Surrogate-model predictions for possibly hypothetical materials (not simulated directly)

ML-DFT-r2SCAN gives a neutral O vacancy defect in AsBO14SrY6 (#111) (O-rich) an E_f of 2.57 eV. ML-DFT-r2SCAN predicts that Sc2ZrTiN4 (P2/m) (remark: without LO-TO splitting) has a highest Γ-point phonon frequency of 613 cm⁻¹. ML-r2SCAN+U gives NaSb2O4 (C2/c) (remark: without LO-TO splitting) a highest Γ-point phonon frequency of 719 cm⁻¹. ML-DFT-HSE06 predicts that Hg9Se2Te7 (#22) has an estimated E_gap of 0.12 eV. ML-r2SCAN with hybrid band edges gives Al2O3/Si3Ge (remark: a learned potential made the glass; this method failed a lab check) a ΔEc (Al2O3 minus Si3Ge) of 1.88 eV. ML-DFT-r2SCAN predicts that Ti4SbSN2 (P-6m2) has a rigidity modulus of 85 GPa. ML-DFT-r2SCAN predicts that AsCuS4Sn (#74) (at 300 K) has an isotope-pure lattice thermal conductivity (LTC) of 2.16 W m⁻¹ K⁻¹. ML-DFT-r2SCAN gives the (1-10) surface of Hf4O37SZr16 (#1) an ionization potential (IP) of 3.71 eV. ML-DFT-r2SCAN gives Co2NiRh5Ti3 (#139) an estimated E_gap of 0.00 eV. ML-DFT-r2SCAN gives a Ca3Au/β-Ga2O3(001) stack an interface energy per unit area of -3.94 J m-2. ML-DFT-r2SCAN gives the (010) surface of LaO8RbS2 (#13) an ionization potential (IP) of 7.12 eV. ML-DFT-r2SCAN gives a neutral In vacancy in InGeTe (R-3m) (In-rich) an E_f of 1.96 eV. ML-DFT-r2SCAN predicts that amorphous Si55Mg30Al15 oxide (remark: a learned potential made the glass) has an estimated bandgap energy with band tails included of 4.35 eV. ML-DFT-PBEsol predicts that Co6InPu2Rh2 (#156) has a ρ(300 K) of 88 μΩ-cm. ML-r2SCAN+rVV10 gives amorphous Ti38Te62 (1.643 g/cc) (remark: a learned potential made the glass) a Young's modulus of 34.6 GPa. ML-r2SCAN+U predicts that As2NiO10Ta2 (#14) has a hole mass of 6.3 m0. ML-r2SCAN+rVV10 with HSE06 band edges gives the KCl(110) (rock salt type)–Al(111) interface an n-type SBH of 2.36 eV. ML-r2SCAN+U gives Ni3CoO4 (Cmmm) an average electron effective mass of 2.01 m0. ML-r2SCAN+rVV10 with HSE06 band edges predicts that the cubic SrCl2(111)/cubic GaSb(110) interface has a valence band offset ΔEv (positive if lower in GaSb) of -3.79 eV. ML-r2SCAN+rVV10 gives an orthorhombic YSi(010)/monoclinic AlGa3N4(010) [wurtzite (11-20)] stack (remark: this method failed a lab check) an interface separation energy of 1.88 J m-2. ML-DFT-r2SCAN predicts that As2Au5Sr (#71) has a heat of formation of -0.29 eV/atom. an ML model of a dielectric-dependent hybrid + spin-orbit coupling gives the junction between Ba0.5Pb0.5TiO3 and AgNbO3, coherently strained to (001)-oriented Ba0.5Pb0.5TiO3 (remark: this method failed a lab check) a valence band offset ΔEv (positive if lower in AgNbO3) of 0.09 eV. ML-DFT-r2SCAN predicts that Pr2O2Te (I4/mmm) has an ion-clamped dielectric constant (r²SCAN) of 6.25. ML-DFT-r2SCAN predicts that Co and Nb on each other's sites in CoNb2S6 (C2/m) (charge: 0) has an energy cost of swapping two nearby atoms of 1.82 eV. ML-DFT-HSE06 gives B2CaF8 (#164) a high-frequency dielectric constant ε∞ of 1.86. ML-r2SCAN+rVV10 predicts that bilayer InGeTe3 (remark: this method failed a lab check) has a separation work of 0.264 J m-2. ML-r2SCAN+U predicts that Co2F9Rb3 (#15) (at 300 K) has an isotope-pure lattice thermal conductivity (LTC) of 0.79 W m⁻¹ K⁻¹. ML-DFT-r2SCAN gives N in Mo at 850 K a ΔG_seg at grain boundaries of -2.08 eV. ML-r2SCAN+rVV10 gives the Si-terminated Ti3SiC2(0001) (312 MAX type)–Ta(110) interface (remark: this method failed a lab check) a work of interfacial separation per unit area of 5.00 J m-2. ML-r2SCAN with HSE06 band edges gives Te on P's site in NaGeP (R3m) (in the growth that favours it most) (remark: further charges may be stable) a defect formation energy E^f for a mid-gap Fermi level of 1.84 eV. ML-r2SCAN with HSE06 band edges predicts that a Te-on-S antisite in AuLi3STe (#199) (in the growth that favours it most) (remark: further charges may be stable) has a defect formation energy E^f for a mid-gap Fermi level of 0.16 eV. ML-DFT-r2SCAN gives GeLiS3Sc (#11) an average electron effective mass of 0.60 m0.